Estimated by a model fitted to DFT

We ran ML-estimated HSE06 on a complex of Sr at a Ga site and a N_i interstitial in β-Ga2O3 (remark: shallow levels aren't counted) and found that its transition level above valence band (+1/0) is 1.83 eV.